compound, symmetry, method, remark, result
YLaAsS, "R3m, No. 160", ML-r2SCAN meta-GGA, -, ΔE_f -2.11 eV atom⁻¹
amorphous Zr0.7Hf0.3O1.71N0.19/monolayer molybdenum disulfide gate stack, -, ML-r2SCAN with hybrid band edges, a learned potential made the glass; this method failed a lab check, conduction-band offset ΔE_c (Zr0.7Hf0.3O1.71N0.19 minus MoS2) 1.81 eV
"rubidium calcium fluoride (100) [Pm-3m]/Ru2B3(10-11) [P63/mmc] junction, lattice match 2", -, ML-r2SCAN+rVV10, this method failed a lab check, W_sep 0.94 J/m2
B3IrPd2Se6N3, "P3m1, No. 156", ML-HSE06 hybrid DFT, -, predicted energy band gap 0.00 eV
BaCaFe4O8, Imm2, ML-r2SCAN meta-GGA, -, ε(0) 14.8
Zr2Sc2Ge3Se, "Cmcm, No. 63", ML-HSEsol, -, ΔE_f -1.13 eV atom⁻¹
Ac2LaNa3S6, "C2/m, No. 12", ML-HSE06 hybrid DFT, -, predicted energy band gap 3.61 eV
amorphous Ge55Sb11Se34, -, ML-r2SCAN+rVV10, a learned potential made the glass, density 5.07 g/cm^3
Ba2AsO4F, "C2/c, No. 15", ML-HSE06 hybrid DFT, -, predicted energy band gap 6.25 eV
Sc4SiN3, "Pnma, No. 62", "ML-r2SCAN, quasi-harmonic to first order", -, mean linear thermal expansion coefficient at 300 K from r2SCAN 8.1 10⁻⁶/K
Ag2RuF8, C2/m, ML-r2SCAN meta-GGA, -, bulk modulus B_0 33.0 GPa
In0.8125Ga0.1875As0.875Sb0.125/In0.6875Ga0.3125As heterojunction on GaSb(001), -, ML-HSE06 + SOC, this method failed a lab check, valence band discontinuity ΔE_v (positive if higher in In0.8125Ga0.1875As0.875Sb0.125) 0.04 eV